Formula  Symmetry  Method  Result
W3Al5Mn6La8N23  No. 19  ML-HSE06 with spin-orbit coupling where it matters, averaged at 300 K, over all directions  average effective mass of holes with the HSE06 hybrid functional 4.7 m₀
GeOHI  No. 12  ML-r2SCAN+rVV10  hole effective mass mh* 0.88 m₀
C7H15BrN2O  No. 4  ML-r2SCAN+rVV10  hole effective mass mh* 10.7 m₀
RuAg3O4  No. 91  ML-r²SCAN  hole effective mass mh* 4.7 m₀
Ba4O3H2  No. 64  ML-r²SCAN  hole effective mass mh* 1.90 m₀
Na6ZrO5  I4mm  ML-r²SCAN  hole effective mass mh* 4.0 m₀
FeNb3AtCl6  No. 82  ML-r2SCAN+rVV10  hole effective mass mh* 8.8 m₀
Sn5Li3Cl3F10  No. 63  ML-r2SCAN+rVV10  hole effective mass mh* 2.28 m₀
Zr4LiN4O4  No. 2  ML-r²SCAN  hole effective mass mh* 2.23 m₀
Nb6ErFrBr18  No. 163  ML-r2SCAN+rVV10  hole effective mass mh* 5.7 m₀
V16BeMg7O48  No. 162  ML-r²SCAN  hole effective mass mh* 6.1 m₀
NaMn9Co3O23  I4/mmm  ML-r2SCAN+U  hole effective mass mh* 6.8 m₀
CdGd2O4  Fd-3m  ML-r2SCAN+rVV10, averaged at 300 K  direction-averaged hole mass 2.40 m₀
Ni2Ba2FrF9  No. 160  ML-r2SCAN+U  hole effective mass mh* 14.2 m₀
Cu3H34C28Br5N4  No. 2  ML-r2SCAN+rVV10  hole effective mass mh* 13.0 m₀
SnZnLi2SeS3  No. 8  ML-HSE06 with spin-orbit coupling where it matters, averaged at 300 K, over all directions  average effective mass of holes with the HSE06 hybrid functional 0.89 m₀